ML estimates for materials that may not exist.

With ML-r2SCAN+U and PBEsol+U, we obtain for Sr6CoRu2O12 (C2/m) an ε<sub>inf</sub> of 7.38. Calculations on monoclinic Nb<sub>13</sub>KO<sub>33</sub> (C2/m) (T = 300 K) with ML-r²SCAN yield an isotope-pure lattice thermal conductivity (LTC) of 3.14 W/mK. Calculations on the (111) surface of Pd3Sn (Pm-3m) with ML-r²SCAN yield a workfunction of 4.70 eV. With ML-r2SCAN+U, we obtain for Na2CoP2O7 (P21, monoclinic) a bulk modulus B of 51.1 GPa. With ML-r²SCAN, we obtain for the largely disordered Be<sub>3</sub>Ru/amorphous HfSiO<sub>4</sub> interface, interfacial oxygen 2 nm⁻² (remark: a learned potential made the glass) an unrelaxed work of adhesion of 2.60 J m⁻². With ML-GW (G0W0 from r2SCAN), we obtain for monoclinic CdSrKBr<sub>5</sub> (C2/c) a predicted band gap of 6.06 eV. Calculations on the (112) surface of ZrTiO4 (I41/a) with ML-r²SCAN yield an ionization potential (IP) of 7.40 eV. Calculations on monoclinic ZnAl<sub>4</sub>BeGe<sub>2</sub>O<sub>12</sub> (Pc) with ML-r²SCAN yield a formation energy from the elements of -2.66 eV/atom. Calculations on the calcium–barium anti-site defect pair in cubic BaCaF<sub>5</sub> (Pm-3n) (charge: 0) with ML-r2SCAN+U yield a formation energy of a pair of neighbouring anti-site defects of 0.83 eV. With ML-r²SCAN, we obtain for the (20-1) surface of monoclinic OsRu<sub>3</sub>GeSi<sub>3</sub> (P2<sub>1</sub>) a surface energy σ of 2.16 J m⁻². Calculations on the (01-11) surface of Bi2STe (R-3m) with ML-r²SCAN yield an E<sub>ad</sub> of F using r²SCAN of -0.54 eV. Calculations on monolayer α-In2Se3 (octahedral In down) on 1T-TaSe2 with ML-r2SCAN+rVV10 yield a rigid work of separation of 0.26 J m⁻². With ML-r²SCAN, we obtain for amorphous Y49Si31Mg16La4 oxide (remark: a learned potential made the glass) a formation energy of -3.42 eV/atom. With ML-r2SCAN+rVV10, we obtain for fcc Co(111)/cubic SrMg(111) (remark: this method failed a lab check) a work of separation per unit area of 2.39 J m⁻². Calculations on the (111) surface of cubic Si<sub>12</sub>Hf<sub>12</sub>N<sub>5</sub> (F-43m) with ML-GGA-PBEsol yield a surface energy σ of 1.60 J m⁻². With ML-r2SCAN+rVV10, we obtain for trigonal Mo<sub>12</sub>Zr<sub>5</sub>PdO<sub>48</sub> (P-3) a predicted band gap of 2.14 eV. Calculations on the niobium–vanadium anti-site defect pair in hexagonal VNb<sub>3</sub>O<sub>6</sub> (P6<sub>3</sub>22) (charge: 0) with ML-r²SCAN yield a formation energy of a pair of neighbouring anti-site defects of 1.97 eV. Calculations on Al<sub>0.1875</sub>Ga<sub>0.8125</sub>N/In<sub>0.25</sub>Al<sub>0.125</sub>Ga<sub>0.625</sub>N, strained to Al<sub>0.375</sub>Ga<sub>0.625</sub>N (0001) with ML-HSE06 with spin–orbit coupling (remark: this method failed a lab check) yield a valence band discontinuity ΔE<sub>v</sub> (positive if higher in Al<sub>0.1875</sub>Ga<sub>0.8125</sub>N) of -0.35 eV. Calculations on a dilute Se solute in Ga (Fm-3m) with ML-r²SCAN yield a ΔH<sub>sol</sub> (elemental solute reference) of 0.57 eV. Calculations on cubic PdIrRhMo (F-43m) with ML-r²SCAN yield a plasma frequency of 5.16 eV. With ML-r²SCAN, we obtain for the (323) surface of La3PTe2 (Immm) a workfunction of 2.70 eV. With ML-r²SCAN, we obtain for tetragonal In<sub>6</sub>ZrMg (P4/mmm) a plasma frequency of 5.37 eV. Calculations on Co2MnGeO6 (R3) (at 300 K) with ML-r2SCAN+U yield an isotope-pure lattice thermal conductivity (LTC) of 20.2 W/mK. Calculations on O<sub>As</sub> in monoclinic K<sub>3</sub>BAs<sub>2</sub> (C2/c) with ML-r2SCAN+rVV10 with HSE06 band edges (remark: further charges may be stable) yield a transition level ε(1−/0) measured from the VBM of 2.06 eV. Calculations on rhombohedral Zn<sub>9</sub>Ti<sub>2</sub>Zr (R-3m) with ML-r²SCAN yield a bulk modulus B of 116 GPa. Calculations on the (111) surface of tetragonal La<sub>2</sub>Y<sub>4</sub>Ni<sub>9</sub>Ge<sub>12</sub>Ir<sub>3</sub> (P4mm) with ML-r²SCAN yield a workfunction of 4.09 eV. Calculations on Ni10O9(OH)2 (P-3m1) with ML-r2SCAN+U yield a m<sub>e</sub>* of 0.63 m₀. With ML-r²SCAN, we obtain for the (010) surface of orthorhombic CoSc<sub>3</sub> (P2<sub>1</sub>2<sub>1</sub>2<sub>1</sub>) a workfunction of 3.03 eV. With ML-r2SCAN on a learned potential's paths, we obtain for Sc<sub>i</sub> diffusion in orthorhombic PdSc<sub>2</sub>B<sub>6</sub> (Pbam) (path: the easiest) a diffusion energy barrier of 1.40 eV. With ML-r2SCAN with hybrid band edges, we obtain for a 4H-SiC channel with an amorphous P<sub>0.6</sub>Sc<sub>0.4</sub>O<sub>2.1</sub> dielectric (remark: a learned potential made the glass; this method failed a lab check) a conduction band discontinuity ΔE<sub>c</sub> (positive if higher in P<sub>0.6</sub>Sc<sub>0.4</sub>O<sub>2.1</sub>) of 3.09 eV. With ML-GGA-PBEsol, we obtain for the (001) surface of monoclinic W<sub>15</sub>TaB<sub>16</sub> (C2) a workfunction of 4.67 eV. With ML-r²SCAN, we obtain for triclinic Bi<sub>4</sub>Ni<sub>9</sub>Sr<sub>2</sub>P<sub>4</sub> (P-1) a plasma frequency of 2.76 eV.